# Approximate values from a learned model for materials that may not exist

crystal, space group, functional, surface energy [J m⁻²]
TlLi(NO3)2 (110) surface, P212121, ML-DFT (r2SCAN), 0.17
Tl3PO4 (10-11) surface, P63, ML-DFT (r2SCAN), 0.18
ZrMoSi3 (103) surface, I4mm, ML-DFT (r2SCAN), 1.72
In2PbS4 (101) surface, Pnna, ML-DFT (r2SCAN), 0.33